Task: estimate the ML-RPBE result for the (110) surface of Ta2VSb (Ama2).
Answer: adsorption energy of H by RPBE -1.0 eV

Q: What does an ML model of the study of adsorption in HSE06+D4 (starting from r²SCAN+rVV10's structures) give for the (100) face of Rb₄SnGeTe₆ (#1)?
A: The adsorption energy of CO by HSE06+D4 is -0.2 eV.

Q: What does ML-RPBE give for the (111) surface of FeHf6Bi (Fm-3m)?
A: The adsorption energy of H by RPBE is -1.0 eV.

Q: What does ML-BEEF-vdW, on RPBE's structures give for the (101̄1) face of ScInB (#164)?
A: The adsorption energy of H by BEEF-vdW is -0.4 eV.

Q: What does an ML model of the study of adsorption in HSE06+D4 (starting from r²SCAN's structures) give for the (101) face of Li₃In₆Sb₃Te₄S₂ (#119)?
A: The adsorption energy of F by HSE06+D4 is -0.6 eV.

Q: What does an ML model of the study of adsorption in HSE06 (starting from r²SCAN's structures) give for the (001) face of Li₂Mg₅Sc₂Cd₅Ni₂O₁₆ (#2)?
A: The adsorption energy of CO by HSE06 is -0.5 eV.

Task: estimate the ML-RPBE result for the (0001) face of Hf₃N (#194).
Answer: adsorption energy of OH by RPBE -2.3 eV

Task: estimate the ML-RPBE result for the (112) surface of NiIr (P42/nmc).
Answer: adsorption energy of H by RPBE -0.4 eV